Machine-learning estimates, not calculations

c-Si, Cl–F defect pair (Cl_Si–Fᵢ) by ML-predicted HSE06 (remark: shallow levels aren't counted) -> charge-state transition level (+2/+1) referenced to the VBM 0.81 eV
alpha-Al₂O₃ (R3̄c), Hf–Cr defect pair (Hf_Al–Crᵢ) by ML-predicted HSE06 -> association energy ((Hf_Al–Crᵢ)[+2] formed from Hf_Al[+1] + Crᵢ[+1], positive = bound) -0.07 eV
4H-SiC, P–Ru defect pair (P_C–Ru_C) by ML-estimated HSE06 (remark: shallow levels aren't counted) -> charge-state transition level (+1/0) referenced to the VBM 2.3 eV
sinoite (Si₂N₂O), Na–F defect pair (Na_Si–Fᵢ) by ML-predicted HSE06 -> association energy ((Na_Si–Fᵢ)[+1] formed from Na_Si[+1] + Fᵢ[0], positive = bound) 1.91 eV
wurtzite AlN (P6₃mc), Mo–P defect pair (Mo_Al–P_N) by surrogate HSE06 -> association energy ((Mo_Al–P_N)[−1] formed from Mo_Al[−1] + P_N[0], positive = bound) 0.83 eV
wurtzite ZnO (P6₃mc), Nb–C defect pair (Nb_Zn–Cᵢ) by surrogate HSE06 -> association energy ((Nb_Zn–Cᵢ)[+1] formed from Nb_Zn[+1] + Cᵢ[0], positive = bound) 0.72 eV
GeO2 (P42/mnm), As migration by the interstitial mechanism, rutile, charge +3 by ML-r2SCAN -> migration barrier 1.88 eV
zircon (ZrSiO₄), Sr–Na defect pair (Sr_Si–Naᵢ) by ML-predicted HSE06 (remark: shallow levels aren't counted) -> acceptor ionization energy (0/−1) 1.85 eV
baddeleyite (ZrO₂), Cl–Be defect pair (Cl_O–Beᵢ) by ML-estimated HSE06 -> association energy ((Cl_O–Beᵢ)[+5] formed from Cl_O[+3] + Beᵢ[+2], positive = bound) -0.76 eV
cubic In₂O₃, Be–Be defect pair (Be_In–Be_In) by ML-predicted HSE06 -> association energy ((Be_In–Be_In)[+2] formed from Be_In[+1] + Be_In[+1], positive = bound) 1.02 eV
zinc-blende ZnS, Hf–Sb defect pair (Hf_Zn–Sb_Zn) by ML-predicted HSE06 (remark: shallow levels aren't counted) -> charge-state transition level (+2/+1) under the CBM 1.68 eV
wurtzite GaN, Fe–K defect pair (Fe_Ga–Kᵢ) by ML-predicted HSE06 -> association energy (Fermi energy at the conduction band edge, positive = bound) 0.8 eV
hexagonal La₂O₃, Sr–Ta defect pair (Sr_La–Ta_La) by surrogate HSE06 -> association energy ((Sr_La–Ta_La)[−1] formed from Sr_La[−1] + Ta_La[0], positive = bound) 0.21 eV
C (Fd-3m), Cd on C's site next to P on C's site by surrogate HSE06 (remark: shallow levels aren't counted) -> acceptor ionization energy (0/−1) 2.5 eV
polar orthorhombic HfO₂ (Pca2₁), Ti–Co defect pair (Ti_Hf–Coᵢ) by estimated HSE06 -> association energy ((Ti_Hf–Coᵢ)[+3] formed from Ti_Hf[0] + Coᵢ[+3], positive = bound) 0.58 eV
InGaAs₂ (P4̄m2), As-vacancy-assisted migration of As-site F, ordered zinc-blende, q=+3 by surrogate HSE06 -> migration barrier 2.28 eV